- monoclinic TaSbO₅ in Cc: ML-r2SCAN hole effective mass 2.89 m0